# Surrogate-model predictions for possibly hypothetical materials (not first-principles results)

CaLaCuPd in F-43m, No. 216 by ML-r2SCAN → plasma frequency ω$_{p}$ 4.75 eV
SiRh$_{2}$Zn(110) surface in Fm-3m, No. 225 by ML-RPBE → ΔE_CO* (RPBE) -1.44 eV